All values below are estimates from a machine-learned model of what the named method would give, not calculations or measurements. Some random noise has been added.

We consider a selenium-for-oxygen substitution next to a manganese interstitial defect (Se_O–Mnᵢ) in zircon (O₄SiZr), for which the estimated HSE06 binding energy (positive if they attract) (between neutral defects) is 0.1 eV.
If estimated HSE06 is used for the sulfur–scandium complex (S_{O}–Sc_{Be}) in wurtzite beryllium oxide (P6₃mc, hexagonal), the resulting binding energy (positive if they attract) (between neutral defects) is -0.7 eV.
Q: What is the estimated HSE06 Eb (neutral pair from neutral constituents, positive = bound) for the silicon–fluorine complex (Si(O)–F(i)) in tetragonal OSn? A: about 1.48 eV.
For molybdenum diselenide monolayer with Au on the Mo sublattice sitting right next to Hf on the Mo sublattice, the neutral-state binding energy at the estimated HSE06 level of theory is 1.1 eV.
At the estimated HSE06 level, the binding energy of the complex for neutral defects (positive means attraction) for interstitial Na next to interstitial Ru in theta-Al2O3 (C2/m) is 0.5 eV.
System: S at an interstitial site adjacent to H at an interstitial site in ZnTe; functional: estimated HSE06; binding energy (positive if they attract) (between neutral defects): about 2.3 eV.
The pair stabilization energy (energy saved by combining two neutral defects into a neutral complex) obtained with estimated HSE06 for tungsten diselenide monolayer with an adsorbed Ag atom sitting right next to substitutional Ru on the W site is 1.3 eV.
Q: What is the estimated HSE06 binding energy (positive if they attract) (between neutral defects) for a C–Cl defect pair (C_i–Cl_O) in cuprite (cuprous oxide)? A: about 1.2 eV.
In estimated HSE06, the E_bind (energy cost of separating the pair) for neutral pair from neutral constituents associated with the Bi-Br pair (Bi_Hf–Br_O) in o-HfO2 (Pca21) is 1.3 eV.
For a system consisting of a vacancy on the O sublattice next to interstitial Hf in α-quartz germanium dioxide, the estimated HSE06 binding energy of the complex (neutral defects, isolated defects minus complex) is about 2.01 eV.
According to estimated HSE06, the complex binding energy for neutral pair from neutral constituents (> 0 is attractive) for a fluorine interstitial neighboring a fluorine-for-arsenic substitution in B3 aluminium arsenide equals 3.91 eV.
Based on estimated HSE06, the association energy (energy released on pairing) for neutral pair from neutral constituents for the palladium–hydrogen complex (Pdᵢ–Hᵢ) in sinoite (Si₂N₂O) is estimated at 2.0 eV.
Our estimated HSE06 estimate of the complex binding energy (energy released on pairing) for neutral pair from neutral constituents for In incorporated on the Ti sublattice complexed with interstitial Pd in rutile titanium(IV) oxide (P4_2/mnm, no. 136) is 3.2 eV.
In the case of a vacancy of O next to Ni on Ga's site in β-Ga2O3 (C2/m), the binding energy (energy released on pairing) for neutral pair from neutral constituents from estimated HSE06 is about 0.2 eV.
With exchange and correlation described by estimated HSE06, the binding energy E_b (energy cost of separating the pair) for neutral pair from neutral constituents for Mo in an interstitial position adjacent to Al-site Bi in corundum (Al2O3) is about 1.4 eV.
The entry for a substitutional N impurity at the C site paired with a substitutional Cu impurity at the Si site in 4H-silicon carbide records the estimated HSE06 binding energy (positive if they attract) (between neutral defects) as 3.3 eV.
Estimated HSE06 puts the binding energy of the complex (positive if bound) for neutral pair from neutral constituents for Bi on O's site next to interstitial vanadium in cubic Sc2O3 (Ia-3) at 2.7 eV.
